Surrogate-model predictions

| Crystal | Space group | System | Theory | Remark | Result |
|---|---|---|---|---|---|
| C-type Sc$_{2}$O$_{3}$ | - | Sc-site K paired with Sc-site Fe (K$_{\mathrm{Sc}}$–Fe$_{\mathrm{Sc}}$) | ML-HSE06 | shallow levels aren't counted | transition level above valence band (-1/-2) 1.82 eV |
| tetragonal GeO$_{2}$ | - | Ge-site Zn paired with O-site N (Zn$_{\mathrm{Ge}}$–N$_{\mathrm{O}}$) | ML-estimated HSE06 | shallow levels aren't counted | transition level above valence band (+1/-1) 1.5 eV |
| InGaZnO$_{4}$ | P2/m | O-on-Ga antisite defect paired with Zn-site Mg (O$_{\mathrm{Ga}}$–Mg$_{\mathrm{Zn}}$), ordered mixed crystal | ML-estimated HSE06 | shallow levels aren't counted | transition level above valence band (+2/+1) 0.47 eV |
| α-Al2O3 | R-3c | As on Al's site next to Y on Al's site | ML-estimated HSE06 | shallow levels aren't counted | transition level above valence band (+2/0) 3.85 eV |
| HfO$_{2}$ | Pca2$_{1}$ | Hf-site Sr paired with Hf-site Cd (Sr$_{\mathrm{Hf}}$–Cd$_{\mathrm{Hf}}$) | ML-estimated HSE06 | shallow levels aren't counted | transition level above valence band (-2/-4) 1.89 eV |
| 4H-SiC | P63mc | B on Si's site next to La on Si's site | ML-HSE06 | shallow levels aren't counted | transition level above valence band (0/-1) 0.97 eV |
| h-BN | P63/mmc | Na on B's site next to Y on B's site | ML-HSE06 | shallow levels aren't counted | transition level above valence band (+1/0) 1.15 eV |
| beta-Ga$_{2}$O$_{3}$ | - | Ga vacancy paired with Ga-site Y (V$_{\mathrm{Ga}}$–Y$_{\mathrm{Ga}}$) | surrogate HSE06 | shallow levels aren't counted | transition level above valence band (+1/0) 1.16 eV |
| c-BAs | - | B-site In paired with B-site Fe (In$_{\mathrm{B}}$–Fe$_{\mathrm{B}}$) | surrogate HSE06 | shallow levels aren't counted | transition level above valence band (+1/-1) 0.73 eV |
| InP | - | interstitial vanadium atom paired with In-site Sc | ML-estimated HSE06 | shallow levels aren't counted | transition level above valence band (+1/0) 1.28 eV |
| C | Fd$\bar{3}$m | substitutional B dopant paired with a substitutional Ag dopant (B$_{\mathrm{C}}$–Ag$_{\mathrm{C}}$) | surrogate HSE06 | shallow levels aren't counted | transition level above valence band (-1/-2) 3.16 eV |
| wurtzite AlN | P63mc | vacancy of N next to interstitial Al | ML-estimated HSE06 | shallow levels aren't counted | transition level above valence band (+3/+2) 2.09 eV |
| diamond-cubic Ge | Fd-3m | O on Ge's site next to Si on Ge's site | ML-estimated HSE06 | shallow levels aren't counted | transition level above valence band (+2/+1) 0.05 eV |
| cubic Y$_{2}$O$_{3}$ | - | interstitial Mn atom paired with O-site F (Mn$_{\mathrm{i}}$–F$_{\mathrm{O}}$) | ML-estimated HSE06 | shallow levels aren't counted | transition level above valence band (+2/+1) 3.26 eV |
| monoclinic ZrO$_{2}$ | P2$_{1}$/c | interstitial Mn atom paired with O-site C (Mn$_{\mathrm{i}}$–C$_{\mathrm{O}}$) | estimated HSE06 | shallow levels aren't counted | transition level above valence band (-2/-3) 5.07 eV |
| ordered Hf$_{0.5}$Zr$_{0.5}$O$_{2}$ | Pc | interstitial Cr atom paired with O-site N (Cr$_{\mathrm{i}}$–N$_{\mathrm{O}}$), ordered mixed crystal | ML-estimated HSE06 | shallow levels aren't counted | transition level above valence band (0/-1) 4.05 eV |